# Neural-network predictions

When an As antisite on the Sr site in Sr10As2S7 in P21/c is calculated with ML-DD-RSH-CAM (remark: further charges may be stable), the charge-state transition level (+1/0) referenced to the VBM is 0.96 eV. We ran ML-DD-r2SCANH with spin-orbit coupling on MoAgNbZrO8 in P-1 and found that its predicted E_gap is 3.71 eV. We ran ML-r2SCAN+rVV10 with HSE06 band edges on monolayer ZrSe2 on AuIn2(111) (remark: this method failed a lab check) and found that its Ec − EF at the interface is 0.24 eV. We ran ML-r²SCAN on Sr2Au3Ga in Cm and found that its predicted E_gap is 0.00 eV. When the Ia-3 Lu2O3(110)/Pnma BaSi2O5(100) interface is calculated with ML-r2SCAN+rVV10 (remark: this method failed a lab check), the work of separation is 1.20 J/m^2. When the (3 0 1) surface plane of olivine-type calcium orthogermanate is calculated with ML-r²SCAN, the surface energy γ is 1.14 J/m^2. When the Pnma BaBr2(100)/Pm-3m Cu3Au(100) interface, lattice match 3 is calculated with ML-r2SCAN+rVV10 (remark: this method failed a lab check), the work of separation is 0.78 J/m^2. When P63/mmc Mg(0001) on Pm-3m CsPbCl3(100) is calculated with ML-r2SCAN+rVV10 (remark: this method failed a lab check), the work of separation is 0.44 J/m^2.